Fm-3m Au(111) on R-3c GaF3(01-12) by ML-r2SCAN+rVV10 with HSE06 band edges (remark: this method failed a lab check) -> Schottky barrier to the conduction band 0.50 eV
Fm-3m YB12(110) on Imma Zn2SnO4(001) [spinel (100)] by ML-r2SCAN+rVV10 with HSE06 band edges (remark: this method failed a lab check) -> Schottky barrier to the conduction band -0.05 eV
SrSe(100) (Fm-3m) covered by Cu(111) (Fm-3m) by ML-r2SCAN+rVV10 with HSE06 band edges (remark: this method failed a lab check) -> Schottky barrier to the conduction band 0.79 eV
InGaP₂(001) (P-4m2) [zincblende (100)] covered by LaZn(110) (Pm-3m), lattice match 3 by ML-r2SCAN+rVV10 with HSE06 band edges (remark: this method failed a lab check) -> Schottky barrier to the conduction band 0.71 eV
P63/mmc Os(0001) on R-3 MgTiO3(0001) by ML-r2SCAN+rVV10 with HSE06 band edges (remark: this method failed a lab check) -> Schottky barrier to the conduction band 1.39 eV
SrTiO₃(110) (Pm-3m) covered by TaC(100) (Fm-3m) by ML-r2SCAN+rVV10 with HSE06 band edges (remark: this method failed a lab check) -> Schottky barrier to the conduction band 0.14 eV
Im-3m Cs(111) on R-3m KNdTe2(0001) by ML-r2SCAN+rVV10 with HSE06 band edges (remark: this method failed a lab check; 4f levels left out) -> Schottky barrier to the conduction band 0.09 eV
P6422 TaSi2(10-10) on P-3m1 TiS2(0001) by ML-r2SCAN+rVV10 with HSE06 band edges (remark: this method failed a lab check) -> Schottky barrier to the conduction band 0.25 eV